Learned estimates of DFT results for materials that may not exist (not first-principles results):

| Compound | Space group | Case | Theory | Remark | Result |
|---|---|---|---|---|---|
| LuB3O6 | Pa-3 | - | ML-DFT (r2SCAN) | - | static k value 6.13 |
| Ca3Fe2Te11Au5 | Cmmm | - | ML-DFT (r2SCAN) | - | ρ(300 K) 136 μΩ-cm |
| Hf6RuSn2(10-10) surface | P-62m | - | an ML model of the study of adsorption in HSE06 (starting from r2SCAN's structures) | - | adsorption energy E_ads of H at the HSE06 level -1.40 eV |
| Dy8In9Cu8Sn3 | P42/mnm | - | ML-DFT (r2SCAN) | - | ρ(300 K) 37.4 μΩ-cm |
| AgCuZnSiTe4 | I-4 | Zn vacancy, in the growth that favours it most | ML-r2SCAN+rVV10 with HSE06 band edges | further charges may be stable | E_form (EF at midgap) 0.22 eV |
| In0.25Ga0.75As/In0.1875Al0.0625Ga0.75Sb on In0.125Al0.875Sb(001) | - | - | ML-HSE06 + SOC | this method failed a lab check | conduction band offset (In0.1875Al0.0625Ga0.75Sb relative to In0.25Ga0.75As) 0.81 eV |
| Ca14SiSn3S19 | P21 | - | ML-DFT (r2SCAN) | - | effective hole mass 1.58 m_e |
| Ra3SrPa2O9 | P-3m1 | - | ML-DFT (r2SCAN) | - | clamped-ion permittivity ε∞ computed with the r2SCAN functional 3.98 |
| HgLaS4 | Pc | - | ML-DFT (r2SCAN) | - | electron band mass 0.71 m_e |
| V8SbS | P4mm | - | ML-DFT (r2SCAN) | - | formation energy from the elements -0.32 eV per atom |
| YZr2Cu(100) surface | P4mm | - | ML-DFT (r2SCAN) | - | workfunction 3.34 eV |
| CuTe2H | P21/c | - | ML-hybrid DFT (HSE06) | - | predicted band gap 0.94 eV |
| Ga0.4375In0.5625As–Al0.625Ga0.375As0.625P0.375 heterointerface, (001) orientation, at the in-plane lattice constant of InP | - | - | ML-HSE06 + SOC | this method failed a lab check | conduction band offset (Al0.625Ga0.375As0.625P0.375 relative to In0.5625Ga0.4375As) 0.58 eV |
| RbSc3Ga4Hg6Te14 | P-1 | - | ML-r2SCAN+rVV10 | - | r2SCAN-BTE orientationally averaged lattice thermal conductivity at room temperature in the isotopically pure limit 0.37 W/mK |
| Cs2ZnWO2(PO4)2 | P1 | - | ML-hybrid DFT (HSE06) | - | predicted band gap 4.75 eV |
| SiO2–La2O3–Nb2O5–Bi2O3 glass (61.1 mol% SiO2, 16.7 mol% La2O3, 17.4 mol% Nb2O5, 4.9 mol% Bi2O3) | - | - | ML-r2SCAN+rVV10 | a learned potential made the glass | elastic modulus (E) 68 GPa |
| GaN | F-43m | nitrogen-site aluminum (AlN) | ML-hybrid DFT (HSE06) | further charges may be stable | charge-state transition level (+/0) referenced to the VBM 2.29 eV |
| β-AlGa0.75In0.25O3–β-Ga2O3 heterointerface, (−201) orientation, at the in-plane lattice constant of β-AlIn0.5Ga0.5O3 | - | - | an ML model of a dielectric-dependent hybrid + SOC | this method failed a lab check | valence band offset (β-AlIn0.25Ga0.75O3 relative to β-Ga2O3) -0.08 eV |
| amorphous Ti50Si40Ta10 oxynitride with 35% N | - | - | ML-DFT (r2SCAN) | a learned potential made the glass | formation energy E_f -2.23 eV per atom |
| LaLuO3 | Pnma | lanthanum-site magnesium (MgLa), in the growth that favours it most | ML-r2SCAN with HSE06 band edges | further charges may be stable | E_form (EF at midgap) 0.01 eV |
| BaNi3Ge2 | P63/mmc | - | ML-DFT (r2SCAN) | - | formation energy from the elements -0.41 eV per atom |
| monolayer BiOI on Os(10-10) | - | - | ML-r2SCAN+rVV10 with HSE06 band edges | this method failed a lab check | electron barrier height -0.44 eV |
| C8H14N4O4 | P-1 | - | ML-r2SCAN+rVV10 | - | G-modulus 7.5 GPa |
| CTa2O6 | Ccce | - | ML-hybrid DFT (HSE06) | - | predicted band gap 3.43 eV |
| Sc3B4(02-21) surface | R-3m | - | ML-r2SCAN+rVV10 | - | workfunction 3.37 eV |
| AlAs0.5P0.5/Si0.78125Ge0.21875 on GaAs(001) | - | - | ML-HSE06 + SOC | this method failed a lab check | valence band offset (AlAs0.5P0.5 relative to Si0.78125Ge0.21875) -0.76 eV |
| amorphous SiO2/HfO2 gate stack with 75% Yb–25% Sr oxide dipole layer | - | - | ML-DFT (r2SCAN) | a learned potential made the glass; this method failed a lab check; the HfO2 is largely crystalline | gate threshold voltage shift -0.528 V |
| RbHfRu4Ga2(201) surface | P4/mmm | - | ML-DFT (r2SCAN) | - | surface energy γ 0.96 J/m^2 |
| Zr2WN2(001) surface | I4/mmm | - | ML-DFT (r2SCAN) | - | workfunction 2.23 eV |
| LiAlSnSiN4 | I-4 | - | ML-DFT (r2SCAN) | - | formation energy from the elements -0.93 eV per atom |
| bilayer CaHBr | - | - | ML-r2SCAN+rVV10 | this method failed a lab check | separation energy per unit area 0.278 J/m^2 |
| Pb6SrBr14(0001) surface | R-3 | - | ML-DFT (r2SCAN) | - | E_vac − E_VBM 7.19 eV |